Estimates for ideal, clean interfaces

With ML-predicted r2SCAN+rVV10, we obtain for Ga₂AsP(001) [zincblende (100)] covered by ZrTe(101̄0) (remark: this method failed a lab check: work of separation) a work of interfacial separation of 0.64 J/m2. Calculations on TiSb₂(101) covered by Ir(111) with ML-predicted r2SCAN+rVV10 yield a work of interfacial separation of 3.41 J/m2. Calculations on InSb(100) covered by BAs(100) with ML-predicted r2SCAN+rVV10 yield a work of interfacial separation of 1.13 J/m2. Calculations on WC(101̄0) covered by ScPt₃(111) with ML-predicted r2SCAN+rVV10 yield a work of interfacial separation of 3.98 J/m2. With ML-predicted r2SCAN+rVV10, we obtain for KBr(100) covered by Rb₂ZnCl₄(001) a work of interfacial separation of 0.23 J/m2. With ML-predicted r2SCAN+rVV10, we obtain for P3121 Te(10-10) on I4/mcm SrS2(100) a work of interfacial separation of 0.4 J/m2. Calculations on PbTe(100) covered by SrSe(100) with ML-predicted r2SCAN+rVV10 yield a work of interfacial separation of 0.8 J/m2. With ML-predicted r2SCAN+rVV10, we obtain for RuIn₃(101) covered by Pb₃O₄(100) a work of interfacial separation of 1.46 J/m2. Calculations on P42/mnm V8N(110) on Fm-3m Li2S(110) with ML-predicted r2SCAN+rVV10 (remark: this method failed a lab check: work of separation) yield a work of interfacial separation of 1.49 J/m2. With ML-predicted r2SCAN+rVV10, we obtain for HoN(100) covered by Si(100) a work of interfacial separation of 1.69 J/m2. With ML-predicted r2SCAN+rVV10, we obtain for Pb(110) covered by Mo₅Si₃(101) a work of interfacial separation of 2.09 J/m2. With ML-predicted r2SCAN+rVV10, we obtain for BaMgF₄(010) covered by CoB(210) (remark: this method failed a lab check: work of separation) a work of interfacial separation of 0.59 J/m2. Calculations on PrHg(111) covered by Mo₅Si₃(101) with ML-predicted r2SCAN+rVV10 yield a work of interfacial separation of 2.89 J/m2. Calculations on the Sb(0001)/rock salt-structured TaN(001) interface with ML-predicted r2SCAN+rVV10 (remark: this method has passed no lab check, and failed one on pairs that react) yield a work of separation (WoS) of 1.23 J/m2. Calculations on Na₂S(111) covered by MgGeP₂(110) with ML-predicted r2SCAN+rVV10 yield a work of interfacial separation of 0.38 J/m2. With ML-predicted r2SCAN+rVV10, we obtain for I-4 Ni3P(110) on C2/m Zn2V2O7(021) (remark: this method failed a lab check: work of separation) a work of interfacial separation of 0.77 J/m2. With ML-predicted r2SCAN+rVV10, we obtain for I-42m Cu2CdSiTe4(103) on P-3m1 MgO2H2(0001) a work of interfacial separation of 0.25 J/m2. Calculations on Fm-3m PbSe(100) on R-3m Sb2Te3(0001) with ML-predicted r2SCAN+rVV10 yield a work of interfacial separation of 0.31 J/m2. With ML-predicted r2SCAN+rVV10, we obtain for LaMg₃(111) covered by Nb₂GaC(0001) a work of interfacial separation of 3.09 J/m2. With ML-predicted r2SCAN+rVV10, we obtain for SrRuO₃(100) covered by Ni₃S₂(011̄2) a work of interfacial separation of 2.45 J/m2. Calculations on Ge(100) covered by Pd(110) with ML-predicted r2SCAN+rVV10 (remark: this method failed a lab check: work of separation) yield a work of interfacial separation of 4.25 J/m2. With ML-predicted r2SCAN+rVV10, we obtain for WP₂(010) covered by V(100) a work of interfacial separation of 4.4 J/m2. Calculations on Rh(100) covered by LaCd(110) with ML-predicted r2SCAN+rVV10 yield a work of interfacial separation of 4.1 J/m2. Calculations on YCu₅(101̄0) covered by Sm(0001) with ML-predicted r2SCAN+rVV10 yield a work of interfacial separation of 2.66 J/m2. With ML-predicted r2SCAN+rVV10, we obtain for BiCuS₂(001) covered by GeSe(100) a work of interfacial separation of 0.4 J/m2. Calculations on SrMg₂As₂(0001) covered by TiH₂(112) with ML-predicted r2SCAN+rVV10 (remark: this method failed a lab check: work of separation) yield a work of interfacial separation of 1.2 J/m2. With ML-predicted r2SCAN+rVV10, we obtain for RbTmS₂(101̄4) covered by LaNbO₄(010) a work of interfacial separation of 0.63 J/m2. Calculations on Li(110) covered by VB₂(101̄2) with ML-predicted r2SCAN+rVV10 yield a work of interfacial separation of 2.69 J/m2. Calculations on I4/mcm Mo2B(001) on I-4 ZnGa2Se4(100) with ML-predicted r2SCAN+rVV10 (remark: this method failed a lab check: work of separation) yield a work of interfacial separation of 2.22 J/m2. With ML-predicted r2SCAN+rVV10, we obtain for P63/mmc Cr2AlC(0001) on Cmcm CrB(021) a work of interfacial separation of 6.34 J/m2. With ML-predicted r2SCAN+rVV10, we obtain for the In(101)/PdCoO₂(011̄1) interface (remark: this method has passed no lab check, and failed one on pairs that react) a work of separation (WoS) of 2.02 J/m2. With ML-predicted r2SCAN+rVV10, we obtain for P63/mmc Ru2B3(10-12) on P42/mnm MgF2(100) (remark: this method failed a lab check: work of separation) a work of interfacial separation of 0.75 J/m2.